Learned estimates of DFT results for materials that may not exist (not simulated directly)

When Cs2InS4 in P-1 is calculated with ML-HSE06 hybrid DFT, the estimated band gap Eg is 3.01 eV. We ran ML-GW (G0W0@r2SCAN) on Mg3N2O2Zn2 in R-3m and found that its estimated band gap Eg is 3.11 eV. When InNbO8P2 in C2/m is calculated with ML-HSE06 hybrid DFT, the estimated band gap Eg is 2.76 eV. When La3AcAu4O12 in Cmmm is calculated with ML-HSE06 hybrid DFT, the estimated band gap Eg is 3.09 eV. When Ge2Li8Sb2Te5 in C2221 is calculated with ML-HSE06 with spin-orbit coupling, the estimated band gap Eg is 1.20 eV. When Ba2Mg4In3Ga in P-4m2 is calculated with ML-HSE06 hybrid DFT, the estimated band gap Eg is 0.00 eV. We ran ML-HSE06 hybrid DFT on F6MgSn in Fm-3m and found that its estimated band gap Eg is 7.67 eV. We ran ML-DD-r2SCANH with spin-orbit coupling on CdYAsSe in R3m and found that its estimated band gap Eg is 1.70 eV.